# Estimates from a network trained on simulations for real and hypothetical materials

ML-r²SCAN, quasi-harmonic to first order predicts that La2LiS (space group R-3m) has a mean linear thermal expansion at 300 K by r2SCAN of 15 10⁻⁶/K.

ML-r²SCAN gives W2Ru2Ni2CoZn (space group Pmmm) a mean linear thermal expansion at 300 K of 8 ppm/K.

ML-r²SCAN, quasi-harmonic to first order gives Ag3Ta3Zr6La (space group Pnma) a mean linear thermal expansion at 300 K by r2SCAN of 9 10⁻⁶/K.

ML-r²SCAN, quasi-harmonic to first order gives Pt2MgCa (space group R-3m) a mean linear thermal expansion at 300 K by r2SCAN of 13 10⁻⁶/K.

ML-r²SCAN, quasi-harmonic to first order predicts that WOs3MoV3N2 (space group I-4m2) has a mean linear thermal expansion at 300 K by r2SCAN of 6 10⁻⁶/K.

ML-r²SCAN gives Sn2ZrSr12N2O23 (space group Fm-3m) a mean linear thermal expansion at 300 K of 11 ppm/K.

ML-r²SCAN, quasi-harmonic to first order predicts that Fe3TiHf3 (space group P6mm) has a mean linear thermal expansion at 300 K by r2SCAN of 8 10⁻⁶/K.

ML-r²SCAN, quasi-harmonic to first order gives AlB2-type CaB2 a mean linear thermal expansion at 300 K by r2SCAN of 9 10⁻⁶/K.

ML-r²SCAN, quasi-harmonic to first order predicts that ZrZn2Fe2Pd (space group I4/mmm) has a mean linear thermal expansion at 300 K by r2SCAN of 12 10⁻⁶/K.

ML-r²SCAN predicts that IrNiSc3 (space group Pmmn) has a mean linear thermal expansion at 300 K of 11 ppm/K.

ML-r²SCAN, quasi-harmonic to first order gives CdTiO3 (space group R3c) a mean linear thermal expansion at 300 K by r2SCAN of 8 10⁻⁶/K.

ML-r²SCAN, quasi-harmonic to first order gives In3Ni2Sr3 (space group C2/m) a mean linear thermal expansion at 300 K by r2SCAN of 18 10⁻⁶/K.

ML-r²SCAN, quasi-harmonic to first order predicts that In11Ni18Sc6 (space group Immm) has a mean linear thermal expansion at 300 K by r2SCAN of 14 10⁻⁶/K.

ML-r²SCAN gives Ga4In2Fe3 (space group Cmcm) a mean linear thermal expansion at 300 K of 17 ppm/K.

ML-r²SCAN, quasi-harmonic to first order gives ZrC3O8 (space group Immm) a mean linear thermal expansion at 300 K by r2SCAN of 8 10⁻⁶/K.

ML-r²SCAN predicts that RuNiLaB2 (space group I-4m2) has a mean linear thermal expansion at 300 K of 7 ppm/K.